Estimates, from a fitted model

ML-estimated formation enthalpy [eV/atom]
SmCoO2.972S0.01: -2.61
CaAlNi4: -0.37
Li2CdSn: -0.35
SZn4: -0.27
potassium molybdenum oxide (K4MoO5): -2.04
Mo2GeH4O10: -1.62
yttrium bromide (Y2Br): -1.16
sodium samarium tin fluoride (Na2Sm2SnF10): -3.56
indium chloride (InCl3): -1.40
cesium gold chloride (CsAuCl4): -1.09
magnesium tantalum selenide (Mg2Ta2Se7): -1.02
chromium lead selenide (CrPbSe4): -0.44
SmGa3 intermetallic: -0.58
rubidium sodium lutetium fluoride (Rb2NaLuF6) (space group Fm-3m): -3.60
Gd2Nd4Ge4O17: -3.07
P2F7: -2.50
sodium europium oxide (NaEuO3): -2.32
Li3Se2 (space group R-3m): -1.27
Cu2La6SiTe3O22: -2.67
cesium tantalum chloride (CsTaCl6): -1.79
Yb6Ga23: -0.41
AsPd2CCl5: -0.47
manganese arsenide (Mn3As) (space group Pnma): -0.24
YbN3O9: -0.95
barium yttrium iron oxide (Ba2YFe3O7): -2.54
sodium carbide (NaC3): 0.16
cesium tin sulfide (Cs3SnS3): -1.23
HY3: -0.35
Ni0.92Zn0.08O: -1.28
beryllium germanide (BeGe): 0.02
sodium indium fluoride (Na3InF6): -2.94
MnSiNi2: -0.44